# ML estimates for known or invented materials (not calculations)

Formula, Symmetry, Case, Method, Remark, Result
tetragonal HfNbN, #129, (110)-oriented surface, ML-DFT (r2SCAN), -, WF 3.73 eV
tetragonal TiV2C, #129, -, ML-DFT (r2SCAN), -, bulk elastic modulus 181 GPa
tetragonal NaGaHfS4, #82, missing S atom, ML-r2SCAN with HSE06 band edges, further charges may be stable, (0/−) CTL above the VBM 3.13 eV
amorphous In35Sn33Si20Hf12 oxide, -, -, ML-r2SCAN+rVV10, a learned potential made the glass, ρ 6.21 g/cm3
Zr4Ta4Co7Pt4, P1, -, ML-DFT (r2SCAN), -, ΔH_f -0.47 eV atom⁻¹
melt-quenched amorphous B81H19 (density 1.725 g/cm³), -, -, ML-r2SCAN+rVV10, a learned potential made the glass, formation energy per atom 0.16 eV atom⁻¹
Mg on top of GaSb (001), -, -, ML-DFT (r2SCAN), -, interfacial energy 0.04 J/m2
cubic RbBaInMoO6, #216, -, "ML-HSE06, on the structure from r2SCAN", -, ε_∞ 4.52